A fitted model's guesses for real and hypothetical materials.

ML-r2SCAN run on tetragonal Ac2BaO5Zn (I4/mcm) finished: vibrational free energy (298 K) = -2 meV/atom
ML-r2SCAN+U run on monoclinic F7FeSrZn (Cc) finished: vibrational free energy (298 K) = 8 meV/atom
ML-r2SCAN run on LaBTeO6 (P1) finished: vibrational free energy (298 K) = 59 meV/atom
ML-r2SCAN+rVV10 run on tetragonal MgNaSb (P4/nmm) finished: vibrational free energy (298 K) = -35 meV/atom
ML-r2SCAN run on BiFeCo (F-43m) finished: vibrational free energy (298 K) = -36 meV/atom
ML-r2SCAN run on cubic BiF3 (Pm-3m) finished: vibrational free energy (298 K) = -34 meV/atom
ML-r2SCAN+U run on tetragonal NdNiO2 (P4/mmm) finished: vibrational free energy (298 K) = 13 meV/atom
ML-r2SCAN+U run on monoclinic CrF7MgSr (P2_1/c) finished: vibrational free energy (298 K) = 22 meV/atom